Estimates, from a fitted model

Columns: ML-estimated formation energy [eV/atom]; ML-estimated compression modulus [GPa]; ML-estimated shear modulus G [GPa]; ML-estimated thermal conductivity [W/mK]
Sr0.9Ba0.1Nb4O11 [P6322] is -3.0 161 40.8 2.14
Y2WBr2O5 is -2.9 62 29.6 1.88
La4NiSn [F-43m] is -0.49 41.6 17.2 0.73
NaYGeO4 is -2.8 89 39.3 3.97
MnIr2Al is -0.61 249 109 21.8
thallium(III) oxide fluoride is -1.3 125 34.2 3.08
Ge0.3Hf0.7N0.94 is -1.5 210 114 12.1
Fe3SO6 is -1.6 96 36.8 2.70
Li4Cd2SbF11 is -2.7 49.8 22.0 1.03
CaAlSnO4F is -3.0 117 61 4.11
ditungsten nitride is -0.18 382 152 28.5
Rb2SmI3O7 is -1.5 34.2 16.5 0.89
KAg2Te2 [I4/mmm] is -0.48 30.5 8.8 5.1
PdZn2 is -0.45 119 37.2 83
ordered Na1.5K0.5O [Pnma] is -1.4 44.9 24.1 3.12
K2SeO3 [P21/c] is -1.7 24.4 13.1 1.43
NaAu is -0.28 39.1 14.7 61
Cs2GeF4 is -2.7 17.4 8.3 0.66
Tb2B5 is -0.64 149 109 30.8
SbSeCl is -0.56 25.5 11.9 1.10
Mg(InH4)2 is 0.14 11.2 7.5 3.17
Te1.296PS0.304 is 0.00 21.4 12.8 1.32
KHoTe2 is -1.6 30.4 18.8 1.94
Ba0.25Cu0.75AsO5.5H4 is -1.3 41.8 23.0 2.12
Ni2Ge0.08Si0.92 is -0.48 189 67 24.4
dihydrogen telluride is 0.10 8.0 4.68 4.76
Ag2Zn0.06Be0.94SiO4 is -2.0 129 38.1 1.59
Fe3Nb2Si is -0.38 226 113 8.3
Gd2Mn3Si5 is -0.61 122 80 4.30
Al1.2Ga0.8O3 is -3.0 221 123 9.8
K2TlLuCl6 is -2.1 18.3 8.6 0.63
RbInO2 is -1.8 97 48.6 4.19